Surrogate-model predictions

1. beta-Si<sub>3</sub>N<sub>4</sub> (P6<sub>3</sub>/m, hexagonal), substitutional gallium impurity at the nitrogen site adjacent to hydrogen at an interstitial site: ML-HSE06 (remark: shallow levels aren't counted) charge-state transition level (0/−) referenced to the VBM 3.19 eV
2. diamond (C), substitutional nitrogen adjacent to substitutional zinc: estimated HSE06 (remark: shallow levels aren't counted) charge-state transition level (+/0) referenced to the VBM 0.74 eV
3. rhombohedral LaAlO3 (R-3c), C on O's site next to P on La's site: surrogate HSE06 (remark: shallow levels aren't counted) charge-state transition level (6+/4+) referenced to the VBM 2.08 eV
4. HfZrO4 (Pc), Zn on Hf's site next to interstitial Cr, an ordered alloy: surrogate HSE06 (remark: shallow levels aren't counted) charge-state transition level (0/−) referenced to the VBM 3.44 eV
5. 2H-WS<sub>2</sub>, substitutional gallium impurity at the tungsten site adjacent to a substitutional rhenium impurity at the tungsten site: ML-estimated HSE06 (remark: shallow levels aren't counted) charge-state transition level (−/2−) referenced to the VBM 0.67 eV
6. sapphire (Al<sub>2</sub>O<sub>3</sub>), substitutional molybdenum impurity at the aluminum site adjacent to a substitutional zinc impurity at the aluminum site: estimated HSE06 (remark: shallow levels aren't counted) charge-state transition level (2−/3−) referenced to the VBM 7.97 eV
7. α-SnO (P4/nmm, tetragonal), substitutional boron impurity at the tin site adjacent to a substitutional silicon impurity at the tin site: surrogate HSE06 (remark: shallow levels aren't counted) charge-state transition level (+/0) referenced to the VBM 0.43 eV
8. wurtzite ZnO (P63mc), Ag on Zn's site next to a vacancy of Zn: ML-predicted HSE06 (remark: shallow levels aren't counted) charge-state transition level (−/2−) referenced to the VBM 1.22 eV
9. 2H-MoS2 (P63/mmc), Nb on Mo's site next to Ti on Mo's site: surrogate HSE06 (remark: shallow levels aren't counted) charge-state transition level (−/2−) referenced to the VBM 0.61 eV
10. beta-Ga<sub>2</sub>O<sub>3</sub> (C2/m, monoclinic), substitutional fluorine impurity at the oxygen site adjacent to carbon at an interstitial site: ML-predicted HSE06 (remark: shallow levels aren't counted) charge-state transition level (2+/+) referenced to the VBM 2.69 eV
11. rutile GeO2 (P42/mnm), In on Ge's site next to Y on Ge's site: ML-estimated HSE06 (remark: shallow levels aren't counted) charge-state transition level (+/0) referenced to the VBM 0.21 eV
12. B1 MgO, oxygen-site vacancy adjacent to cobalt at an interstitial site: surrogate HSE06 (remark: shallow levels aren't counted) charge-state transition level (5+/4+) referenced to the VBM 0.26 eV
13. sphalerite ZnSe, substitutional aluminum impurity at the zinc site adjacent to a substitutional tungsten impurity at the zinc site: ML-estimated HSE06 (remark: shallow levels aren't counted) charge-state transition level (3+/2+) referenced to the VBM 0.77 eV
14. InGaZnO4 (P2/m), Si on Zn's site next to a vacancy of In, an ordered alloy: ML-HSE06 (remark: shallow levels aren't counted) charge-state transition level (2+/0) referenced to the VBM 0.77 eV
15. h-BN (P63/mmc), I on N's site next to O on N's site: ML-HSE06 (remark: shallow levels aren't counted) charge-state transition level (0/−) referenced to the VBM 4.94 eV
16. 4H-SiC, substitutional palladium impurity at the silicon site adjacent to a substitutional zinc impurity at the carbon site: ML-estimated HSE06 (remark: shallow levels aren't counted) charge-state transition level (0/−) referenced to the VBM 1.35 eV
17. zinc-blende InP (F-43m), Be on In's site next to interstitial Cl: ML-estimated HSE06 (remark: shallow levels aren't counted) charge-state transition level (0/−) referenced to the VBM 1.3 eV
18. ferroelectric orthorhombic HfO<sub>2</sub>, substitutional tellurium impurity at the oxygen site adjacent to an oxygen-site vacancy: ML-predicted HSE06 (remark: shallow levels aren't counted) charge-state transition level (2+/+) referenced to the VBM 4.13 eV
19. Si2N2O (Cmc21), As on N's site next to interstitial H: ML-estimated HSE06 (remark: shallow levels aren't counted) charge-state transition level (+/−) referenced to the VBM 3.82 eV
20. low quartz (SiO<sub>2</sub>), substitutional potassium impurity at the silicon site adjacent to a substitutional zirconium impurity at the silicon site: surrogate HSE06 (remark: shallow levels aren't counted) charge-state transition level (2+/+) referenced to the VBM 0.06 eV
21. wurtzite AlN, substitutional indium impurity at the aluminum site adjacent to a substitutional niobium impurity at the aluminum site: surrogate HSE06 (remark: shallow levels aren't counted) charge-state transition level (−/2−) referenced to the VBM 5.53 eV
22. cubic In<sub>2</sub>O<sub>3</sub>, indium-site vacancy adjacent to cobalt at an interstitial site: ML-estimated HSE06 (remark: shallow levels aren't counted) charge-state transition level (+/0) referenced to the VBM 1.56 eV
23. baddeleyite (ZrO<sub>2</sub>), substitutional calcium impurity at the zirconium site adjacent to nitrogen at an interstitial site: ML-predicted HSE06 (remark: shallow levels aren't counted) charge-state transition level (0/−) referenced to the VBM 2.45 eV
24. zinc blende ZnTe, substitutional iron impurity at the zinc site adjacent to chromium at an interstitial site: ML-HSE06 (remark: shallow levels aren't counted) charge-state transition level (2+/+) referenced to the VBM 0.18 eV